A fitted model's guesses (not calculations).

We ran ML-r2SCAN+rVV10 shifted to the HSE06 gap on Cs4RbTlAs2 in P-6m2 and found that its Δn at 589 nm is 0.60.
We ran ML-r2SCAN+rVV10 shifted to the HSE06 gap on Nb2ZnSbCl17 in C2/c, No. 15 and found that its Δn at 589 nm is 0.067.